Surrogate-model predictions

We ran ML-estimated r2SCAN+rVV10 on tetragonal Ir3Si(001) on an orthorhombic perovskite NaMgF3(010) substrate (remark: this method failed a lab check: work of separation) and found that its work of separation is 0.83 J/m^2.

When C54 RuAl2(111) on a tetragonal Sr4As2O(001) substrate is calculated with ML-estimated r2SCAN+rVV10, the work of separation is 1.45 J/m^2.

When the Al(111)/YF3(001) interface is calculated with ML-estimated r2SCAN+rVV10 (remark: this method failed a lab check: a work of adhesion's change between two substrates), the work of separation is 0.58 J/m^2.

When the Zn(0001)/NiSi2(110) interface is calculated with ML-estimated r2SCAN+rVV10 (remark: this method has passed no lab check, and failed one on pairs that react), the work of separation is 1.7 J/m^2.